Estimated by a model fitted to DFT

We ran ML-predicted HSE06 on a Fe atom at an interstitial site beside N in place of one C atom in 3C-SiC (remark: shallow levels aren't counted) and found that its depth of the +2/+1 level below the CBM is 0.93 eV.